Approximate values: calculated results with some random noise added.

The approximate r²SCAN number for the maximum saddle-point energy of jumps in which the solute moves of vacancy-mediated gallium diffusion on the rhodium sublattice in Rh is 0.73 eV.
Modelling vacancy-mediated tantalum diffusion on the hafnium sublattice in monoclinic HfO2 (q = -3) with approximate HSE, one finds that the maximum saddle-point energy of jumps in which the solute moves is about 3.94 eV.
The predicted maximum saddle-point energy of jumps in which the solute moves for vanadium migration by the vacancy mechanism in Ti (P63/mmc, hcp, on Ti's site, paired with a vacancy of Ti) (remark: The search reached its limit of time before it had tried every likely hop, so a lower path is likelier than usual), using approximate r²SCAN, is about 0.12 eV.
The short answer is that the approximate HSE maximum saddle-point energy of jumps in which the solute moves for vacancy-mediated fluorine diffusion on the oxygen sublattice in rutile GeO2 (q = +1) is 3.56 eV.
We consider Sn migration by the vacancy mechanism in ZnSe (F-43m, zinc-blende, on Zn's site, paired with a vacancy of Zn, charge 0), for which the approximate r²SCAN maximum saddle-point energy of jumps in which the solute moves is about 1.6 eV.
For reference, the approximate r²SCAN maximum saddle-point energy of jumps in which the solute moves for vacancy-mediated fluorine diffusion on the oxygen sublattice in rutile SnO2 (q = +3) (remark: The guest and the vacancy have formal charges of one sign, so they may repel, and be kept together only by the definition) is 0.86 eV.
Approximate r²SCAN | vacancy-mediated silicon diffusion on the cobalt sublattice in hcp Co | maximum saddle-point energy of jumps in which the solute moves | about 0.93 eV
